A fitted model's guesses for possibly hypothetical materials (not simulated directly)

Task: estimate the ML-r2SCAN+U result for monoclinic GaSbW2O8 [P2/c, monoclinic].
Answer: m_e* 3.3 m0

Q: What does ML-r2SCAN+rVV10 give for a calcium metaniobate (100)/Bi12GeO20(100) stack (remark: this method failed a lab check)?
A: The work per unit area to separate the interface into two free surfaces is 1.24 J m⁻².

Q: What does ML-r2SCAN+rVV10 on a learned potential's paths give for Se migration by the vacancy mechanism in SnSe2 [P-3m1] (charge: -2, path: the easiest)?
A: The migration barrier is 1.25 eV.

Q: What does ML-DFT (r2SCAN) give for monoclinic Y2MgPtO6 [P21/c, monoclinic]?
A: The G-modulus is 79 GPa.

Q: What does ML-DFT (r2SCAN) give for orthorhombic Rh2Cu [Pnma, orthorhombic]?
A: The resistivity ρ at 300 K is 21.1 uOhm cm.

Task: estimate the ML-r2SCAN+rVV10 result for the (110) surface plane of cubic ordered In0.875Al0.125As [F-43m, cubic].
Answer: E_surf 0.71 J m⁻²

Task: estimate the ML-hybrid DFT (HSE06) result for the (100) surface of Rb4SrMn2Cu6O12 [Pbcm] (from the bulk band edges).
Answer: ionization potential (IP) 4.53 eV

Task: estimate the ML-r2SCAN+rVV10 result for a CsHgF3(100)/KHgF3(100) stack, coincidence cell 2 (remark: this method failed a lab check).
Answer: work per unit area to separate the interface into two free surfaces 1.18 J m⁻²

Q: What does ML-r2SCAN+U give for Fe4Ag3WF20 [P42/mnm]?
A: The m_e* is 15.4 m0.

Q: What does ML-DFT (r2SCAN) give for orthorhombic CaIn2S4 [Imma, orthorhombic]?
A: The m_e* is 0.179 m0.

Q: What does ML-DD-r2SCANH give for Zn2P4SeSO6 [P21/m]?
A: The estimated bandgap energy is 4.77 eV.

Q: What does ML-r2SCAN with HSE06's shift give for non-crystalline Nb–Y–Te–O (15 at.% Nb, 10.1 at.% Y, 7.5 at.% Te and 67.5 at.% O) (remark: a learned potential made the glass; this method failed a lab check)?
A: The estimated band gap energy by the Tauc method is 4.05 eV.